Surrogate-model predictions for known or invented materials:

Q: What does ML-r²SCAN give for a crystalline Cr₃Be electrode on a-ZrO₂ (remark: a learned potential made the glass; this method failed a lab check)?
A: The effective work function is 3.9 eV.

Q: What does ML-r²SCAN+D4 give for Hf₅SiTe₂Se₄ in Amm2?
A: The formation enthalpy is -1.2 eV/atom.

Task: estimate the ML-r²SCAN+rVV10 with HSE06 band edges result for N_As in BeCdSn₂As₄ in I-42m (defect formation energy minimized over growth conditions) (remark: further charges may be stable).
Answer: ΔH_f (E_F = E_VBM + E_g/2) 2.9 eV

Q: What does ML-r²SCAN+rVV10 give for Sc₇Fe₂Te₂Mo₂Pd₃ in Pc?
A: The incompressibility is 103 GPa.

Task: estimate the ML-r²SCAN result for CuPdAsSe₂ in Cmc2₁.
Answer: free-carrier plasma frequency 2.4 eV

Q: What does ML-r²SCAN+rVV10 give for HfP₂Se₆ in P-31c (evaluated at temperature T = 300 K)?
A: The isotopically pure lattice thermal conductivity is 2.3 W/m-K.

Task: estimate the ML-r²SCAN result for TiSc₂HfP₄ in Pmm2.
Answer: free-carrier plasma frequency 3.8 eV

Task: estimate the ML-r²SCAN+U result for CrRuF₆ in R-3 (remark: without LO-TO splitting).
Answer: highest-frequency Γ mode without LO–TO splitting 605 cm-1

Task: estimate the ML model of the study of adsorption in HSE06+D4 (starting from r²SCAN's structures) result for the (0 1 0) surface of Hg₂SnGeN₄ in Pmn2₁.
Answer: CO adsorption energy (HSE06+D4) -0.9 eV

Q: What does ML-HSE06 + SOC give for the HgₓMg₁₋ₓTe (x = 0.5)/CdₓMg₁₋ₓTe (x = 0.75) heterojunction on a (001) CdTe substrate (remark: this method failed a lab check)?
A: The conduction band offset ΔE_c (positive if lower in Hg₀.₅Mg₀.₅Te) is 0.4 eV.

Task: estimate the ML-r²SCAN result for Ca₂TaIr₃C₄ in P-4m2.
Answer: incompressibility 178 GPa

Task: estimate the ML-r²SCAN+rVV10 result for a film of ScB₂(10-11) [P6/mmm] on MoO₂(010) [P2₁/c] (remark: this method failed a lab check).
Answer: work of separation 2.7 J/m²

Task: estimate the ML-r²SCAN result for Ru₅Cu in P-62m.
Answer: free-carrier plasma frequency 5.1 eV

Q: What does ML-HSE06 + SOC give for the In₀.₇₅Ga₀.₂₅As₀.₆₈₇₅P₀.₃₁₂₅/Al₀.₆₂₅Ga₀.₃₇₅As₀.₅Sb₀.₅ heterojunction on a (001) InAs₀.₁₈₇₅P₀.₈₁₂₅ substrate (remark: this method failed a lab check)?
A: The valence band offset ΔE_v (positive if lower in Al₀.₆₂₅Ga₀.₃₇₅As₀.₅Sb₀.₅) is -0.2 eV.

Q: What does ML-HSE06 + SOC give for the AlₓGa₁₋ₓAs (x = 0.4375)/AlP heterojunction on a (001) AlAs₀.₁₈₇₅Sb₀.₈₁₂₅ substrate (remark: this method failed a lab check)?
A: The conduction band offset ΔE_c (positive if lower in Al₀.₄₃₇₅Ga₀.₅₆₂₅As) is -0.2 eV.

Q: What does ML-r²SCAN give for the Bi impurity in Cu at T = 500 K?
A: The GB segregation free energy is -1.0 eV.

Q: What does ML-r²SCAN give for SrGeSe₂ in R-3m?
A: The static dielectric constant κ is 103.

Task: estimate the ML-DD-r²SCANH with spin-orbit coupling result for CsLi3Ge8Au4Br24 in P21/c.
Answer: predicted band gap 3.5 eV

Task: estimate the ML-HSE result for HgMoO₃F₂ in Pmn2₁ (remark: without LO-TO splitting).
Answer: highest-frequency Γ mode without LO–TO splitting 999 cm-1

Q: What does ML-r²SCAN with HSE06's shift give for glassy La₂O₃–Al₂O₃–CaO (51 mol% La₂O₃, 41.3 mol% Al₂O₃, 7.7 mol% CaO) (remark: a learned potential made the glass; this method failed a lab check)?
A: The predicted E_g (Tauc) is 5.5 eV.

Q: What does ML-r²SCAN+rVV10 with HSE06 band edges give for P63/mmc Re(10-10) on Cmce LaOS(110) (remark: this method failed a lab check)?
A: The electron injection barrier is 1.7 eV.

Q: What does ML-DD-RSH-CAM give for Cr on In's site in InYS3 in Cmcm (remark: further charges may be stable)?
A: The donor level (+/0) above E_v is 0.1 eV.

Task: estimate the ML-r²SCAN with HSE06 band edges result for Ga vacancy in LiZrPdGa in F-43m (in the growth that favours it most) (remark: further charges may be stable).
Answer: ΔH_f (E_F = E_VBM + E_g/2) 2.5 eV

Task: estimate the ML-r²SCAN+rVV10 with HSE06 band edges result for the CdTe(110) [F-43m]/ZnSb₂O₆(100) [P4₂/mnm] interface.
Answer: valence band offset ΔE_v (positive if lower in ZnSb₂O₆) 2.6 eV

Q: What does ML-GGA-PBEsol give for Ta₃MgB₂ in P6₃/mmc?
A: The formation enthalpy is -0.3 eV/atom.

Q: What does ML-r²SCAN+rVV10 give for RbBaNbO₄ in P2₁/m?
A: The average electron effective mass is 0.6 m_0.

Q: What does ML-r²SCAN give for Al₂In₁₂W₄O₂₁ in Pca2₁?
A: The static dielectric constant κ is 25.

Task: estimate the ML-r²SCAN+rVV10 result for single-layer WSSe (Se side down) on an Au(110) electrode.
Answer: W_ad (unrelaxed) 0.7 J/m²

Q: What does ML-r²SCAN give for the (01-11) surface of SrGa₂C₂ in P-3m1?
A: The E_vac − E_VBM is 2.9 eV.

Task: estimate the ML-r²SCAN result for the Co_Nb + Nb_Co antisite pair in Nb₃Co₂ in P4/mbm (charge: 0).
Answer: swap energy ΔE_swap for two nearby atoms 1.8 eV

Task: estimate the ML-r²SCAN+U result for neutral Va_Cu in Sr₂₃CuHf₄O₃₂ in Cm (Cu-rich regime).
Answer: formation energy E_f 2.2 eV

Q: What does ML-HSE06 + SOC give for the InₓGa₁₋ₓAs (x = 0.5)/InₓAl₁₋ₓAs (x = 0.1875) heterojunction on a (001) Al₀.₇₅Ga₀.₂₅P substrate (remark: this method failed a lab check)?
A: The conduction band offset ΔE_c (positive if lower in In₀.₅Ga₀.₅As) is 0.1 eV.